These calculated values have been blurred a little, so none is exact.

What does approximate r2SCAN give for the upper bound on the migration barrier (in all three dimensions) of C migration by the interstitial mechanism in LaAlO3 (R-3c, rhombohedral, charge +4)? 2.17 eV.
What does approximate r2SCAN give for the upper bound on the migration barrier (within the (0 0 1) plane) of diffusion of the In_{Ga}-Va_{Ga} complex in β-gallium sesquioxide (C2/m, monoclinic, triply negative) (remark: The r2SCAN search in the smaller supercell gave a path whose top lies 0.4 eV above this path's highest saddle in that same cell)? about 2.90 eV.
With exchange and correlation described by approximate r2SCAN, the upper bound on the migration barrier (in all three dimensions) for Ca migration by the interstitial mechanism in Ga2O3 (C2/m, β-phase, charge +2) is 2.01 eV.
Based on approximate r2SCAN, the upper bound on the migration barrier (in all three dimensions) for Mo hopping between interstitial positions in orthorhombic yttrium(III) fluoride (Pnma, orthorhombic, doubly positive, unpaired electrons: 2) is estimated at 2.1 eV.
For Br migration by the interstitial mechanism in HfSiO4 (I41/amd, zircon-type, charge +1), the upper bound on the migration barrier (in all three dimensions) at the approximate r2SCAN level of theory is about 0.96 eV.
Approximate r2SCAN puts the upper bound on the migration barrier (in all three dimensions) for F migration by the interstitial mechanism in SiC (P63mc, 4H, charge -1) at 4.02 eV.
The approximate r2SCAN result for the upper bound on the migration barrier (within the (0 1 0) plane) of diffusion of the N_{O}-Va_{O} complex in polar orthorhombic hafnium(IV) oxide (Pca2_1, orthorhombic, singly negative) (remark: The program warned of excitonic_instability at the lowest form or on the highest hop, so an electronic state may not be the lowest; At the highest saddle the closed shell isn't the lowest electronic state; If the spin changes on the way, to 2 unpaired electrons, the barrier in HSE06 could be as low as 3.03 eV) is about 2.97 eV.
Property: upper bound on the migration barrier (in all three dimensions); system: Fe hopping between interstitial positions in gallium mononitride (doubly positive, unpaired electrons: 4); approximate r2SCAN value: about 1.7 eV.
The approximate r2SCAN number for the upper bound on the migration barrier (within the (1 0 0) plane) of diffusion of the Ga_{Al}-Va_{Al} complex in θ-aluminum(III) oxide (C2/m, monoclinic, triply negative) is about 2.4 eV.
The entry for Fe hopping between interstitial positions in β-gallium sesquioxide (C2/m, monoclinic, triply positive, unpaired electrons: 5) records the approximate r2SCAN upper bound on the migration barrier (in all three dimensions) as 0.90 eV.
Next is Ca hopping between interstitial positions in rutile titanium(IV) oxide (P4_2/mnm, tetragonal, doubly positive) (remark: The test that the top is a first-order saddle didn't settle), where approximate r2SCAN puts the upper bound on the migration barrier (in all three dimensions) at about 1.4 eV.
For a system consisting of Al hopping between interstitial positions in orthorhombic yttrium(III) fluoride (Pnma, orthorhombic, singly positive), the approximate r2SCAN upper bound on the migration barrier (in all three dimensions) is 1.20 eV.
For the upper bound on the migration barrier (in all three dimensions) for N migration by the vacancy mechanism in HfO2 (Pca21, polar orthorhombic, on O's site, paired with a vacancy of O, charge -1) (remark: The program warned of excitonic_instability at the lowest form or on the highest hop, so an electronic state may not be the lowest; At the highest saddle the closed shell isn't the lowest electronic state; If the spin changes on the way, to 2 unpaired electrons, the barrier in HSE06 could be as low as 3.03 eV), the approximate r2SCAN value is 3.17 eV.
For Be hopping between interstitial positions in θ-aluminum(III) oxide (C2/m, monoclinic, doubly positive), the upper bound on the migration barrier (in all three dimensions) at the approximate r2SCAN level of theory is 1.7 eV.
